Estimates, from a fitted model

# ML-estimated bandgap [eV]; ML-estimated Debye temperature Θ_D [K]; ML-estimated volume per atom [Å³]
WSe$_{1.7}$S$_{0.3}$ (P6$_3$/mmc, #194): 1.71 234 19.9
ordered SnTe$_{0.5}$Se$_{0.5}$ (P2$_1$/m, #11): 0.52 181 29
Ag$_2$Sn$_{0.95}$Si$_{0.05}$Se$_3$: 0.85 155 27
EuZn2N2: 1.49 414 13.6
GaHg$_5$InS$_8$: 1.83 171 24
HoO$_3$Tb: 5.38 402 14.1
Ta6Tl2VCl18: 1.31 177 23
Ni$_2$RbS$_4$V: 0.60 235 21